Estimates, from a fitted model

Columns: ML-estimated linear thermal expansion coefficient [ppm/K]; ML-estimated thermal conductivity [W/m·K]; ML-estimated highest Γ-point phonon frequency [cm⁻¹]
Si0.3P0.7, 9.8 21.5 530
Mg2CsO4, 19.1 2.17 830
CeGeO4 (cerium(IV) germanate), 5.9 8.0 760
Cu3I, 20.1 19.7 220
Ce0.85La0.15, 6.6 7.8 180
Ti5SiB2, 9.0 21.1 640
TlKO2, 16.1 3.19 440
Co3Mn3Ca2O11, 12.2 2.94 700
P31c BaYbCo4Te7, 15.3 0.96 240
Si2Bi3H9Pb2O15, 16.8 0.92 2300
Al7Fe2AuLa, 12.8 10.1 390
Zn0.82Cr0.18O, 4.8 9.1 620
Pb8V2Er4O23, 10.6 1.09 780
FeNaHBrCl4, 26.7 1.35 1000
NiSiPd, 13.2 19.9 410
LaCr0.82Mg0.18O3, 8.8 3.58 740